Estimated by a model fitted to DFT

monoclinic HfO2 (space group P21/c), Cu on Hf's site next to Sn on Hf's site / ML-HSE06 / charge-conserving binding energy for Cu_Hf(-3) + Sn_Hf(0) → Cu_Hf–Sn_Hf(-3): 0.23 eV